Machine-learning estimates for real and hypothetical materials

Calculations on a neutral vacancy on the Ga sublattice (V_Ga) in Ag2Ga3Hf3Y2Yb2 (Cmcm) (Ga-rich conditions) with ML-r²SCAN yield a formation energy of 2.8 eV.
With ML-r²SCAN, we obtain for amorphous S0.96Sb0.04 (remark: a learned potential made the glass) an ε(0) of 5.3.
With ML-r²SCAN, we obtain for the AlPd/amorphous SiO2 interface (remark: a learned potential made the glass) a work of adhesion Wad for rigid separation of 0.5 J m-2.
Calculations on the Os4CaSi12 (100) surface (Im-3) with ML-r²SCAN yield a γ_surf of 1.5 J m-2.
With ML-HSE06+SOC, we obtain for the Ge/Al0.1875Ga0.8125P heterojunction (substrate: GaAs(001)) (remark: this method failed a lab check) a valence band offset of the first layer with respect to the second layer of 1.0 eV.
Calculations on C10H9ClO2 (P-1) with ML-r2SCAN+rVV10 yield a conduction-band effective mass of 6 m_0.
Calculations on TiS3(10-1) with a SrZn2As2(10-11) overlayer with ML-r2SCAN+rVV10 (remark: this method failed a lab check) yield an ideal work of separation of 0.5 J m-2.
Calculations on the interface between amorphous Ta0.6Sm0.4O2.3 and Ge with ML-r2SCAN with hybrid band edges (remark: a learned potential made the glass; this method failed a lab check; 4f levels left out) yield an electron tunneling barrier of 2.2 eV.
With ML-r2SCAN+rVV10 with HSE06 band edges, we obtain for the CoSi2(111)/monolayer BiOBr contact (remark: this method failed a lab check) an n-type Schottky barrier of 0.1 eV.
With ML-HSE, we obtain for Fe4Ra3Ba3S8O6 (P63) an estimated bandgap energy of 1.3 eV.
Calculations on the VS2/monolayer ZrS3 contact with ML-r2SCAN+rVV10 with HSE06 band edges (remark: this method failed a lab check) yield an n-type Schottky barrier of 0.9 eV.
With ML-r²SCAN, we obtain for the Al2Au2Zr (100) surface (I222) an E_vac − EF of 4.4 eV.
Calculations on Ba2MgTe3O12 (R-3m) with ML-r²SCAN yield a hole effective mass of 3.0 m_0.
With ML-r²SCAN, we obtain for Mn12CN2 (Pm-3m) an αV/3 at 300 K of 12 ppm/°C.
With ML-r²SCAN, we obtain for Pt/Sn site exchange in SnPt6Zr (P4/mmm) (charge: 0) an antisite pair formation energy (nearby sites) of 1.3 eV.
Calculations on Zr in Ag at 500 K with ML-r²SCAN yield a grain boundary segregation free energy of -0.2 eV.